Estimates from a network trained on simulations for possibly hypothetical materials

* amorphous Ca2Sc2O5 on 4H-SiC: ML-r2SCAN with hybrid band edges (remark: a learned potential made the glass; this method failed a lab check) electron barrier height 0.1 eV
* amorphous Ti2Ta2O9 on GaN: ML-r2SCAN with hybrid band edges (remark: a learned potential made the glass; this method failed a lab check) electron barrier height 0.9 eV
* a-HfBeO3 gate dielectric on gallium nitride: ML-r2SCAN with hybrid band edges (remark: a learned potential made the glass; this method failed a lab check) electron barrier height 2.2 eV
* amorphous Mg0.6Nb0.4O1.16N0.29 on monolayer WSe2: ML-r2SCAN with hybrid band edges (remark: a learned potential made the glass; this method failed a lab check) electron barrier height 1.1 eV